{"formula": "Ho2IrGa3", "sg": "Cm, no. 8", "xc": "ML-r2SCAN meta-GGA", "bulk modulus B0 [GPa]": 101}
{"formula": "tetragonal Cr5B3(112)/cubic AlP(110)", "xc": "ML-r2SCAN+rVV10", "remark": "this method failed a lab check", "separation work [J m⁻²]": 3.10}
{"formula": "KSi3TeAsO10", "sg": "P312", "xc": "ML-r2SCAN meta-GGA", "hole effective mass [m0]": 4.0}
{"formula": "RhSn2/InAlAs2(001) interface", "xc": "ML-r2SCAN meta-GGA", "γ_int [J m⁻²]": 0.87}
{"formula": "Fm-3m ZrN(100) on F-43m CuI(110)", "xc": "ML-r2SCAN+rVV10", "remark": "this method failed a lab check", "separation work [J m⁻²]": 0.86}
{"formula": "YF3(111)/Ag(111) interface", "xc": "ML-r2SCAN+rVV10", "remark": "this method failed a lab check", "ideal work of separation (W_sep) [J m⁻²]": 0.47}
{"formula": "Zr6CoCu (105) surface", "sg": "I4/mmm, no. 139", "xc": "ML-RPBE", "RPBE ΔE_ads(*H) [eV]": -0.93}
{"formula": "SrMg4Pd", "sg": "Pmma, no. 51", "xc": "ML-r2SCAN meta-GGA", "ΔHf [eV atom⁻¹]": -0.30}
{"formula": "Ba9La15Gd6C5", "sg": "C2/m, no. 12", "xc": "ML-r2SCAN+rVV10", "predicted electronic band gap [eV]": 0.00}
{"formula": "SmYMg2O5 (20-1) surface", "sg": "C2, no. 5", "xc": "ML-r2SCAN meta-GGA", "remark": "4f levels left out", "ionization potential (IP) [eV]": 5.46}
{"formula": "La5Al7Ag4Au", "sg": "P4/mmm", "case": "Au and Al on each other's sites, charge: 0", "xc": "ML-r2SCAN meta-GGA", "close anti-site pair energy [eV]": 0.02}
{"formula": "amorphous 83SrO·17WO3", "xc": "ML-r2SCAN+rVV10", "remark": "a learned potential made the glass", "formation energy [eV atom⁻¹]": -2.94}
{"formula": "CaAl2Se2Te2", "sg": "Cccm", "xc": "ML-HSE06 hybrid DFT", "ε∞": 6.11}
{"formula": "Al6Ga14Ir3Pd", "sg": "C2/c", "xc": "ML-r2SCAN meta-GGA", "predicted electronic band gap [eV]": 0.00}
{"formula": "amorphous 92B2O3·8Al2O3", "xc": "ML-r2SCAN meta-GGA", "remark": "a learned potential made the glass", "static dielectric constant": 3.72}
{"formula": "Ti2In5/AlGaN2(0001) interface", "xc": "ML-r2SCAN meta-GGA", "γ_int [J m⁻²]": 0.76}
{"formula": "Mn2TaGa", "sg": "P4/mmm, no. 123", "xc": "ML-r2SCAN meta-GGA", "shear modulus μ [GPa]": 76}
{"formula": "InCrO2", "sg": "R-3m, no. 166", "xc": "ML-r2SCAN meta-GGA", "shear modulus μ [GPa]": 73}
{"formula": "Zr4FeRu2Pt", "sg": "R-3m, no. 166", "xc": "ML-r2SCAN meta-GGA", "predicted electronic band gap [eV]": 0.00}
{"formula": "SrAg2SiS4", "sg": "I222", "case": "N on S's site, in the growth that favours it most", "xc": "ML-r2SCAN with HSE06 band edges", "remark": "further charges may be stable", "defect formation energy at mid-gap [eV]": 2.02}
{"formula": "amorphous Ge53Sb3Te44", "xc": "an ML model of a learned potential", "mass density (ρ) [g/cc]": 5.36}
{"formula": "Zr2CuGe2", "sg": "C2/m", "xc": "ML-r2SCAN meta-GGA", "ΔHf [eV atom⁻¹]": -0.70}
{"formula": "Tl2Sn3Se5Br2", "sg": "Pmn21, no. 31", "xc": "ML-r2SCAN+rVV10", "bulk modulus B0 [GPa]": 26.9}
{"formula": "Cd5Hg4Te8S", "sg": "I-42d", "case": "Hg and Cd on each other's sites, charge: 0", "xc": "ML-r2SCAN+rVV10", "close anti-site pair energy [eV]": -0.02}
{"formula": "NaF(110)/Cd(0001) interface", "xc": "ML-r2SCAN+rVV10 with HSE06 band edges", "electron injection barrier [eV]": 3.22}
{"formula": "P-6m2 WC(10-10) on P-3m1 CaZn2P2(0001)", "xc": "ML-r2SCAN+rVV10", "remark": "this method failed a lab check", "separation work [J m⁻²]": 1.29}
{"formula": "Rh5Zn2", "sg": "Cmmm, no. 65", "xc": "ML-r2SCAN meta-GGA", "shear modulus μ [GPa]": 95}
{"formula": "MgB16N16", "sg": "R3m, no. 160", "xc": "ML-r2SCAN meta-GGA", "remark": "without LO-TO splitting", "highest optical phonon frequency at Γ [cm-1]": 1252}
{"formula": "K6MgO4 (11-20) surface", "sg": "P63mc, no. 186", "case": "from the bulk band edges", "xc": "ML-HSE06 hybrid DFT", "ionization potential (IP) [eV]": 2.47}
{"formula": "LiNbO3-type MnSnO3 (10-10) surface", "xc": "ML-r2SCAN meta-GGA", "ionization potential (IP) [eV]": 5.08}
{"formula": "amorphous 65Ta2O5·35La2O3", "xc": "ML-r2SCAN+rVV10", "remark": "a learned potential made the glass", "Young's modulus E [GPa]": 85}
{"formula": "amorphous La36Al32Si32 oxide", "xc": "ML-r2SCAN meta-GGA", "remark": "a learned potential made the glass", "formation energy [eV atom⁻¹]": -3.32}